Machine-learning estimates, not calculations

ML-r²SCAN gives interstitial vanadium diffusion in monoclinic hafnium oxide (P21/c) (q = +2) a migration barrier of 2.92 eV.